These notes report only estimates from a machine-learned model of what the named methods would give, not calculations or measurements. Some random noise has been added.

For W(110) deposited over a sheet density of 5.9e14 Cl atoms per cm² on Fe2P-type Pd2Si(10-11) (remark: this method has passed no lab check, and failed one on pairs that react), the work of separation (relaxed separated slabs minus the joined interface, per unit area, with the impurity on its preferred side) expected from surrogate r2SCAN+rVV10 is 0.7 J/m².
Question: For a layer of Ni(111) on a substrate of bismite-type Bi2O3(-101) with 5.0e14 atoms/cm² of F sandwiched between them (remark: not checked against measurements), what is the work of adhesion (energy per area to part the interface into relaxed surfaces, leaving the impurity where the energy is lower) in surrogate r2SCAN? Answer: about 0.7 J/m2.
The table lists the surrogate r2SCAN work of separation for Pt3Sn(111) deposited over B at 13.0 atoms per nm² on S-ended Ti2SC(0001) (211 MAX structure) (remark: not checked against measurements) as about 1.1 J/m2.
Result for the Cd(0001)/Mo-ended SrMoO3(001) (cubic perovskite structure) junction incorporating F at a coverage of 0.17 ML (remark: not checked against measurements), surrogate r2SCAN level, relaxed interfacial work of separation: 0.4 J/m².
According to surrogate r2SCAN+rVV10, the relaxed separation work for Cd(0001) in contact with CoSi(110) (FeSi structure) across an interface containing 4.9 atoms of N per square nanometre (remark: this method has passed no lab check, and failed one on pairs that react) equals 1.3 J/m².
We report the surrogate r2SCAN+rVV10 relaxed separation work (lower of the values for leaving the impurity on the film or on the substrate) for Pt(001) in contact with NaTaO3(120) (orthorhombic perovskite structure) across an interface containing C at a dose of 2.7e14 cm^-2 (remark: this method failed a lab check: a work of adhesion's change between two substrates) as 0.8 J/m2.
For the relaxed work of adhesion of an interface holding B at a coverage of 1.62 ML between Sr(111) and W2B(101) (CuAl2 structure) (remark: not checked against measurements), surrogate r2SCAN yields 2.4 J/m².
The table lists the surrogate r2SCAN+rVV10 interfacial work of separation for Pd(001) in contact with rutile-type SnO2(101) across an interface containing H impurities at 3.1e14 cm⁻² (remark: this method failed a lab check: a work of adhesion's change between two substrates) as about 1.79 J/m².
Based on surrogate r2SCAN+rVV10, the relaxed work of separation for Co(0001) on PtCoO2(01-12) (delafossite structure) with B at an areal density of 5.8 nm^-2 between them (remark: this method has passed no lab check, and failed one on pairs that react) is estimated at 2.8 J/m2.
Applied to a film of Co(0001) on zircon-type ScPO4(100) with 1/4 ML of F at the interface (remark: this method failed a lab check: a work of adhesion's change between two substrates), surrogate r2SCAN+rVV10 gives the relaxed work of separation as 0.82 J/m².
Modelling the Y(0001)/Mo-ended CuAl2-type Mo2B(001) junction incorporating H at 3.3 atoms per nm² (remark: this method has passed no lab check, and failed one on pairs that react) with surrogate r2SCAN+rVV10, one finds that the film-substrate work of separation (including relaxation, with the impurity remaining on the surface where it is more stable) is 3.2 J/m².
Checked the surrogate r2SCAN+rVV10 relaxed adhesion energy (work per area to split the interface, minimized over which surface keeps the impurity) for Ag(001) deposited over 0.85 ML of H on tugarinovite-type MoO2(100) (remark: this method has passed no lab check, and failed one on pairs that react) and got 1.2 J/m².
[surrogate r2SCAN+rVV10] The relaxed work of separation for Al(111) bonded to Nb-ended NbB2(0001) (aluminium diboride structure) with an amount of O equivalent to 2/3 ML in between (remark: this method has passed no lab check, and failed one on pairs that react) is 2.3 J/m2.
In this work, the separation energy per unit area (after relaxation, impurity kept on the side that minimizes the energy) for Y(0001) on rock salt-type MgO(001) with 1.2e15 atoms/cm² of O between them (remark: not checked against measurements) at the surrogate r2SCAN level is 0.6 J/m².
Estimated relaxed work of separation (impurity left on the energetically preferred surface) for the interface between Cd(0001) and tetragonal zirconia-type HfO2(001) containing 0.92 ML of Cr (remark: not checked against measurements) (surrogate r2SCAN): 1.5 J/m².
According to surrogate r2SCAN, the interfacial work of separation for V-ended VB2(0001) (aluminium diboride structure) coated with Ir(111), with 5.6 atoms/nm² of Cl at the boundary (remark: not checked against measurements) equals 0.02 J/m².
For the interfacial work of separation for a layer of W(110) on a substrate of N-ended TaN(10-12) (tungsten carbide structure) with 0.83 ML of Mn sandwiched between them (remark: not checked against measurements), the surrogate r2SCAN value is 3.6 J/m2.
The surrogate r2SCAN+rVV10 functional places the interfacial work of separation for V(110) deposited over 1.0e15 Cr atoms per square centimetre on fluorite-type PbF2(111) (remark: this method failed a lab check: a work of adhesion's change between two substrates) at about 1.56 J/m2.
